Co₈Ga₂Ru₇Si₁₄ (P3m1)
functional: ML-r2SCAN
cell volume per atom: 12.1 Å3/atom